Estimates, from a fitted model

ML-estimated band gap [eV]:
gallium erbium nickel antimonide Ga0.01Er0.99Ni0.96Sb | 0.17
rubidium dysprosium zinc sulfide RbDyZnS3 | 3.27
CuIn0.27Ga0.73S1.95Se0.05 | 2.05
lithium praseodymium titanium oxide Li2Pr2Ti3O10 | 3.48
sodium potassium praseodymium selenide Na0.9K0.1PrSe2 | 2.73
Cs2ZrF2(SeO3)2 | 4.80
ZnCrO2 | 2.52
samarium hafnium nitride SmHf6N9 | 1.78